Learned estimates of DFT results for possibly hypothetical materials (not calculations).

formula & space group & method & mh [mₑ] \\
\hline
Ca6AsP2I3 & P21/c & ML-r²SCAN+rVV10 & 2.40 \\
Ti12FeH19C5N11 & #2 & ML-r²SCAN+rVV10 & 6.6 \\
Ga4GeS7 & Pmn21 & ML-r²SCAN & 2.53 \\
Hf15 O31 Sr1 & #1 & ML-r²SCAN & 4.7 \\